Estimates from a network trained on simulations for known or invented materials (not first-principles results):

With ML-hybrid DFT (HSE06), we obtain for Y5AgS8 [F-43m] a predicted band gap of 3.01 eV. With ML-G0W0 with spin-orbit coupling, we obtain for Ba2RhH4 [P21/c] a predicted band gap of 1.62 eV. With ML-r²SCAN+rVV10, we obtain for Mn4V7AuS16 [P-3m1] a predicted band gap of 0.00 eV. Calculations on a-Nb0.53B0.42W0.05O2.1 with ML-r²SCAN+rVV10 (remark: a learned potential made the glass) yield an energy of formation ΔEf of -2.66 eV per atom.